Properties predicted by machine learning (not first-principles results).

When CuGaHfS3 (Cmcm) is calculated with ML-r2SCAN+rVV10, the bulk modulus is 47.8 GPa.

We ran ML-r2SCAN meta-GGA on a Sc4Si3N3O2(001) slab (No. 25) and found that its E_vac − EF is 4.42 eV.